# Approximate values from a learned model for known or invented materials

Crystal	Space group	Theory	Remark	Result
a-Zr0.6Si0.4O2/SiGe interface	-	ML-r2SCAN with hybrid band edges	a learned potential made the glass; this method failed a lab check	electron injection barrier 2.06 eV
two-layer CaMgAs2Se6	-	ML-r2SCAN+rVV10	this method failed a lab check	work of adhesion 0.245 J/m^2
amorphous Nb16.2Ti14.4O69.4	-	ML-r2SCAN+rVV10	a learned potential made the glass	formation energy relative to the pure elements -3.04 eV/atom
layered perovskite Rb2NiF4	-	ML-DFT-r2SCAN	-	modulus of elasticity in shear 22.8 GPa
InxGa1−xAs (x = 0.5)/GaAs1−xSbx (x = 0.125) grown on InP(001)	-	ML-HSE06 + spin-orbit coupling	this method failed a lab check	Ec(GaAs0.875Sb0.125) - Ec(In0.5Ga0.5As) 0.17 eV
Mg3MnBr4Cl4	P-62c	ML-DFT-HSE06	-	predicted energy gap 5.00 eV
ML GeS supported on Ti(11-20)	-	ML-r2SCAN+rVV10	-	unrelaxed work of separation W_sep 6.35 J/m^2
β-Ga2O3(001) covered by ZrB12	-	ML-r2SCAN with HSE06 band edges	this method failed a lab check	barrier height ΦBn 0.14 eV